monoclinic Cs3 Na2 O6 Re1 (C2/m, no. 12) by ML-r²SCAN -> hole effective mass m_p* 6.6 m₀
In0.875Al0.125As0.6875P0.3125/Al0.125In0.875P heterojunction, strained to InP (001) by ML-HSE06+SOC (remark: this method failed a lab check) -> valence band offset E_v(In0.875Al0.125As0.6875P0.3125) − E_v(In0.875Al0.125P) 0.36 eV
(111) monoclinic Ac1 Nb1 O6 Ra2 surface (C2/m, no. 12) by ML-r²SCAN -> VBM depth below vacuum 5.04 eV
tetragonal Ga5 Hf1 V2 (I4/mmm, no. 139) by ML-r²SCAN -> formation energy per atom -0.35 eV per atom
triclinic As2 N1 P1 Sn2 Zn2 (P1, no. 1) by ML-r²SCAN -> lattice contribution to the thermal conductivity at room temperature (directional average, single isotope per element, r2SCAN + BTE) 13.8 W/m·K
orthorhombic As2 Cu1 Mg1 (Fmmm, no. 69) by ML-HSE06 -> predicted electronic band gap 0.00 eV
tetragonal Fe1 Pt1 Rh1 Ru1 (I-4m2, no. 119) by ML-r²SCAN -> G-modulus 128 GPa
(0001) rhombohedral Co8 Hf3 Mn1 surface (R3m, no. 160) by ML-r²SCAN -> surface energy γ 2.48 J/m2
trigonal Li2 O3 Zn2 (P-3m1, no. 164) by ML-r2SCAN+rVV10 -> electron band mass 0.34 m₀
monoclinic Ge1 O6 S2 (P21/c, no. 14), Ni_Ge by ML-HSE06 (remark: further charges may be stable) -> acceptor level (0/1−) above E_v 1.73 eV
monoclinic Cs1 Fe1 Mn1 Nd2 O6 Rb1 (P21, no. 4) by ML-r2SCAN+U -> compression modulus 71 GPa
silicon aluminum magnesium titanium oxide glass (Si0.61Al0.24Mg0.08Ti0.07O1.8) by ML-r²SCAN (remark: a learned potential made the glass) -> static dielectric constant 5.54
trigonal Ag1 Ir2 Mg3 Pt2 Tm1 (P3m1, no. 156) by ML-r2SCAN+rVV10 -> G-modulus 53 GPa
(10-11) rhombohedral Ag3 Ca1 O30 Ta11 surface (R3, no. 146) by ML-r²SCAN -> surface energy γ 1.23 J/m2
2L-WCu2S4 by ML-r2SCAN+rVV10 (remark: this method failed a lab check) -> work of separation 0.277 J/m2
orthorhombic C5H3NI2 (Fmm2, no. 42) by ML-r²SCAN -> formation energy per atom 0.15 eV per atom